Neural-network predictions (not calculations):

| formula | space group | method | hydrostatic bulk modulus [GPa] |
|---|---|---|---|
| Y4HfSi6Ni2Pt3 | P1 | ML-DFT-r2SCAN | 136 |